Estimates for ideal, clean interfaces

surrogate r²SCAN+rVV10 predicts that γ′-Cu3Al (100)/cubic Si (111) (remark: this method failed a lab check: work of separation) has a work of separation (WoS) of 2.7 J/m^2.
surrogate r²SCAN+rVV10 predicts that the MoSi2 (101) (molybdenum disilicide type)/Na (110) interface (remark: this method has passed no lab check, and failed one on pairs that react) has an interfacial cleavage energy of 1.5 J/m^2.
surrogate r²SCAN+rVV10 predicts that the In2O3 (01−12) (corundum structure)/Rh (111) interface (remark: this method failed a lab check: a work of adhesion's change between two substrates) has an interfacial cleavage energy of 2 J/m^2.
surrogate r²SCAN+rVV10 gives the TiSi2 (010) (C49 structure)/Ni (111) interface (remark: this method has passed no lab check, and failed one on pairs that react) an interfacial cleavage energy of 4.3 J/m^2.
surrogate r²SCAN+rVV10 gives trigonal Ti2O (01-11)/antifluorite Rh2P (100) a work of separation (WoS) of 4.6 J/m^2.
surrogate r²SCAN+rVV10 gives P63/mmc V2AlC(0001) on Fm-3m GeTe(111) (remark: this method failed a lab check: work of separation) a work of separation (WoS) of 3 J/m^2.
surrogate r²SCAN+rVV10 predicts that tetragonal TiGa3 (001)/cubic ScSe (100) has a work of separation (WoS) of 2.2 J/m^2.
surrogate r²SCAN+rVV10 gives orthorhombic MgTi2O5 (001)/cubic Mg2Sn (110) a work of separation (WoS) of 1.4 J/m^2.
surrogate r²SCAN+rVV10 predicts that tetragonal NbTe4 (100)/bcc Na (110) has a work of separation (WoS) of 1.2 J/m^2.
surrogate r²SCAN+rVV10 gives cubic Cu3TaS4 (100)/orthorhombic Bi2GeO5 (100) a work of separation (WoS) of 0.7 J/m^2.
surrogate r²SCAN+rVV10 predicts that tetragonal Ta2Ni (110)/hexagonal MoS2 (0001) (remark: this method failed a lab check: work of separation) has a work of separation (WoS) of 2 J/m^2.
surrogate r²SCAN+rVV10 gives the YTaO4 (−111) (M′-fergusonite type)/Ni (001) interface (remark: this method failed a lab check: a work of adhesion's change between two substrates) an interfacial cleavage energy of 1.5 J/m^2.
surrogate r²SCAN+rVV10 predicts that cubic Nb3Ge (100)/monoclinic CoGe (001) has a work of separation (WoS) of 4.5 J/m^2.
surrogate r²SCAN+rVV10 gives tetragonal WSi2 (001)/bcc W (111) a work of separation (WoS) of 4.8 J/m^2.
surrogate r²SCAN+rVV10 predicts that pyrochlore La2Zr2O7 (110)/cubic SnTe (110) has a work of separation (WoS) of 0.5 J/m^2.
surrogate r²SCAN+rVV10 predicts that fluorite-type NiSi2 (110)/tetragonal Y2BiO2 (101) has a work of separation (WoS) of 1.1 J/m^2.
surrogate r²SCAN+rVV10 predicts that P-421c Pd4Se(100) on Pnma PdSi(011) has a work of separation (WoS) of 3.7 J/m^2.
surrogate r²SCAN+rVV10 predicts that hexagonal Ru (0001)/TiSi2 (021) [Cmcm] has a work of separation (WoS) of 4.3 J/m^2.
surrogate r²SCAN+rVV10 gives orthorhombic W2C (101)/Heusler Co2FeGa (111) a work of separation (WoS) of 5.2 J/m^2.
surrogate r²SCAN+rVV10 gives C15 LuIr2 (111)/hcp Os (0001) a work of separation (WoS) of 5.6 J/m^2.
surrogate r²SCAN+rVV10 gives cubic ScF3 (110)/tetragonal LaCuOSe (100) a work of separation (WoS) of 0.8 J/m^2.
surrogate r²SCAN+rVV10 predicts that fcc Au (100)/cubic Nb3Sn (100) has a work of separation (WoS) of 3.5 J/m^2.
surrogate r²SCAN+rVV10 gives the Ta2Si (101) (CuAl2 type)/Sr (001) interface (remark: this method has passed no lab check, and failed one on pairs that react) an interfacial cleavage energy of 1.6 J/m^2.
surrogate r²SCAN+rVV10 gives cubic LaTe (100)/cubic SrTl (100) a work of separation (WoS) of 1 J/m^2.
surrogate r²SCAN+rVV10 gives M-LiTa3O8 (110)/monoclinic TaON (100) a work of separation (WoS) of 0.9 J/m^2.
surrogate r²SCAN+rVV10 predicts that D03 Fe3Si (111)/fcc Au (100) has a work of separation (WoS) of 3.3 J/m^2.
surrogate r²SCAN+rVV10 gives I4/mcm Pt3Ge(101) on I-42m Ag2ZnSnS4(103) (remark: this method failed a lab check: work of separation) a work of separation (WoS) of 1.6 J/m^2.
surrogate r²SCAN+rVV10 predicts that cubic ZrC (100)/CsCl-type SmRh (100) has a work of separation (WoS) of 4 J/m^2.
surrogate r²SCAN+rVV10 predicts that rhombohedral RbDyS2 (0001)/orthorhombic Ag2BaSnS4 (010) has a work of separation (WoS) of 0.3 J/m^2.
surrogate r²SCAN+rVV10 predicts that P63/mmc PtSn(10-10) on I-42d CuInS2(101) (remark: this method failed a lab check: work of separation) has a work of separation (WoS) of 1.1 J/m^2.
surrogate r²SCAN+rVV10 gives Fm-3m HoAs(100) on P63/mmc WSe2(0001) (remark: this method failed a lab check: work of separation) a work of separation (WoS) of 0.5 J/m^2.
surrogate r²SCAN+rVV10 gives hexagonal MoN (11-20)/tetragonal MoO2 (100) a work of separation (WoS) of 2.7 J/m^2.